## IrMgSr2 (#11)
ML-r2SCAN results
universal anisotropy index A^U: 0.63

## Mn3Si2 (#166)
ML-r2SCAN results
universal anisotropy index A^U: 0.43